{"compound": "a-Te0.89Si0.06Sb0.05", "method": "ML-r2SCAN+D3", "remark": "a learned potential made the glass", "per-atom formation energy [eV atom⁻¹]": 0.09}
{"compound": "amorphous Ga56Mg44 oxynitride with 30% N", "method": "ML-r2SCAN", "remark": "a learned potential made the glass", "per-atom formation energy [eV atom⁻¹]": -1.91}
{"compound": "a-Te0.68Se0.13Sb0.11As0.08", "method": "ML-r2SCAN+D3", "remark": "a learned potential made the glass", "per-atom formation energy [eV atom⁻¹]": 0.06}
{"compound": "a-Sr0.55Si0.31Ta0.14Ox", "method": "ML-r2SCAN", "remark": "a learned potential made the glass", "per-atom formation energy [eV atom⁻¹]": -3.18}
{"compound": "a-Se0.5Ge0.29Si0.21", "method": "ML-r2SCAN+D3", "remark": "a learned potential made the glass", "per-atom formation energy [eV atom⁻¹]": -0.16}
{"compound": "a-Si0.64Al0.31Ti0.05Ox", "method": "ML-r2SCAN", "remark": "a learned potential made the glass", "per-atom formation energy [eV atom⁻¹]": -2.97}
{"compound": "a-Mg0.34Si0.32Ta0.22Ti0.12Ox", "method": "ML-r2SCAN", "remark": "a learned potential made the glass", "per-atom formation energy [eV atom⁻¹]": -2.97}
{"compound": "a-Se0.43Ge0.25Si0.23Ga0.09", "method": "ML-r2SCAN+D3", "remark": "a learned potential made the glass", "per-atom formation energy [eV atom⁻¹]": -0.19}
{"compound": "amorphous germanium magnesium oxynitride (Ge0.56Mg0.44O1.115N0.296)", "method": "ML-r2SCAN", "remark": "a learned potential made the glass", "per-atom formation energy [eV atom⁻¹]": -2.06}
{"compound": "a-S0.61As0.24Ge0.15", "method": "ML-r2SCAN+D3", "remark": "a learned potential made the glass", "per-atom formation energy [eV atom⁻¹]": -0.16}
{"compound": "a-Ge0.45Se0.43S0.12", "method": "ML-r2SCAN+D3", "remark": "a learned potential made the glass", "per-atom formation energy [eV atom⁻¹]": -0.16}
{"compound": "a-Se0.38S0.33Si0.22Ge0.07", "method": "ML-r2SCAN+D3", "remark": "a learned potential made the glass", "per-atom formation energy [eV atom⁻¹]": -0.39}
{"compound": "a-Y0.59La0.35Si0.06Ox", "method": "ML-r2SCAN", "remark": "a learned potential made the glass", "per-atom formation energy [eV atom⁻¹]": -3.47}
{"compound": "a-Se0.39As0.28Te0.22Ga0.11", "method": "ML-r2SCAN+D3", "remark": "a learned potential made the glass", "per-atom formation energy [eV atom⁻¹]": -0.11}
{"compound": "amorphous Ge33As17S33Se17", "method": "ML-r2SCAN+D3", "remark": "a learned potential made the glass", "per-atom formation energy [eV atom⁻¹]": -0.13}
{"compound": "a-Al0.65Si0.27Y0.08Ox", "method": "ML-r2SCAN", "remark": "a learned potential made the glass", "per-atom formation energy [eV atom⁻¹]": -3.12}